R-3m PtCoO2(0001) on P-3m1 MgO2H2(0001) by ML-r²SCAN+rVV10 with HSE06 band edges (remark: this method failed a lab check) => electron barrier 2.03 eV
P4/mbm Ta3B2(100) on Ibam SiSe2(010) by ML-r²SCAN+rVV10 with HSE06 band edges (remark: this method failed a lab check) => electron barrier 1.22 eV
R-3m PdCoO2(01-12) on R-3m Sr3P2O8(0001) by ML-r²SCAN+rVV10 with HSE06 band edges (remark: this method failed a lab check) => electron barrier 5.58 eV
monoclinic CuAl(11-2) on a hexagonal AlN(10-10) substrate by ML-r²SCAN+rVV10 with HSE06 band edges (remark: this method failed a lab check) => electron barrier 2.75 eV